Predictions of a model fitted to DFT for materials that may not exist (not calculations).

We ran ML-r2SCAN+rVV10 with HSE06 band edges on a film of cubic Fe$_{4}$N (110) on rhombohedral Ca$_{2}$PI (0001) (remark: this method failed a lab check) and found that its electron injection barrier is 0.88 eV.